ML-DFT (r2SCAN) predicts that a-HfO2 with a crystalline AuNb metal gate, with 2 interfacial O atoms per nm² (remark: a learned potential made the glass; this method failed a lab check) has an effective work function (EWF) of 4.20 eV.
ML-r2SCAN+rVV10 predicts that S8H7NO2 (P21, no. 4) has a conduction-band effective mass of 3.6 m₀.
ML-r2SCAN+rVV10 predicts that Pnma Sb2S3(100) on I4/m Ba2CaWO6(001) (remark: this method failed a lab check) has a work of separation of 0.74 J/m^2.
ML-DFT (r2SCAN) gives an amorphous SiO2/HfO2 gate stack with 10.9×10¹⁴ cations/cm² in its PoO_x dipole layer (remark: a learned potential made the glass; this method failed a lab check; the HfO2 is largely crystalline) a ΔVth of -0.844 V.
ML-r2SCAN+rVV10, with HSE06's ε∞ gives La4O10 (C2/m, no. 12) an ε(0) of 16.6.
ML-DFT (r2SCAN) gives ZrHfCa2As4 (P2/m, no. 10) a G of 53 GPa.
ML-r2SCANh predicts that Cd4BeO5 (I41/amd) has an ε(0) of 15.5.
ML-r2SCAN+rVV10 predicts that cubic copper tantalum selenide (110) on a tetragonal cadmium germanium arsenide (110) substrate (remark: this method failed a lab check) has a work of separation of 0.68 J/m^2.
ML-r2SCAN+rVV10 with HSE06 band edges predicts that tetragonal lanthanum copper oxysulfide (102) deposited on cubic germanium (110) has a ΔEv (LaCuOS relative to Ge) of -1.09 eV.
ML-r2SCAN+rVV10 with HSE06 band edges gives rhombohedral boron subarsenide (10-11) contacted by cubic yttrium antimonide (100) (remark: this method failed a lab check) an electron barrier height of 1.46 eV.
ML-DFT (r2SCAN) predicts that the (010) surface of La2GeSi2 (Cmcm) has a surface energy per unit area of 0.70 J/m^2.
ML-r2SCAN with HSE06's shift gives amorphous Y0.53Ta0.35Ti0.12Ox (remark: a learned potential made the glass; this method failed a lab check) a predicted Tauc-plot optical bandgap of 4.64 eV.
ML-r2SCAN with HSE06 band edges predicts that substitutional S on the O site in TaLi7O6 (R3, no. 146) (remark: further charges may be stable) has a (+1/0) level relative to the valence band maximum of 1.36 eV.
ML-DFT-PBEsol predicts that Ti4C3N (0001) (R-3m, no. 166) has a WF of 5.01 eV.
an ML model of a dielectric-dependent hybrid + SOC predicts that the β-AlInxGa1−xO3 (x = 0.25)/β-AlGaO3 heterojunction, (001) orientation, at the in-plane lattice constant of β-Ga2O3 (remark: this method failed a lab check) has a ΔEv (β-AlIn0.25Ga0.75O3 relative to β-AlGaO3) of -0.03 eV.
ML-DFT (r2SCAN) gives the VRh/c-BN (001) contact a γ_int of 3.32 J/m^2.
ML-r2SCAN+rVV10 gives chalcopyrite magnesium germanium arsenide (001) on a rhombohedral double perovskite Ba2BiSbO6 (10-14) substrate (remark: this method failed a lab check) a work of separation of 1.31 J/m^2.
ML-r2SCAN with HSE06 band edges gives the Y5Ge3/3C-SiC (110) contact (remark: this method failed a lab check) an electron barrier height of 0.58 eV.
ML-DFT (r2SCAN) predicts that AgMg5 (20-21) (P-6m2, no. 187) has a WF of 3.79 eV.
ML-DFT (r2SCAN) predicts that Lu6Ge4O17 (P2/c, no. 13) has a conduction-band effective mass of 0.45 m₀.
ML-r2SCAN+rVV10 with HSE06 band edges predicts that F-43m SiGe(110) on Pa-3 RuS2(100) has a ΔEv (SiGe relative to RuS2) of 1.43 eV.
ML-r2SCAN+rVV10 predicts that Bi3Pd3Sr2 (Immm, no. 71) has an ωp of 3.20 eV.
ML-hybrid DFT (HSE06) predicts that BaSiSeO6 (Imm2, no. 44) has an optical dielectric constant of 3.04.
ML-DFT (r2SCAN) predicts that a-HfO2 with a crystalline Mo3BiN4 metal gate, with 2 interfacial O atoms per nm² (remark: a learned potential made the glass) has a work of separation with slabs frozen at the interface geometry of 2.75 J/m^2.